Mg4SbTe7 [No. 115] was studied in ML-r2SCAN+rVV10, where its stiffness coefficient c13 equals 25 GPa. Within ML-DFT-r2SCAN, Ca3Pt2Sn4 [No. 12] is found to have a stiffness coefficient c13 of 37 GPa. Rb2Ca3Se4 [No. 15] was studied in ML-r2SCAN+U, where its stiffness coefficient c13 equals 17 GPa. Within ML-DFT-r2SCAN, LiAs3O8 [Cm] is found to have a stiffness coefficient c13 of 57 GPa.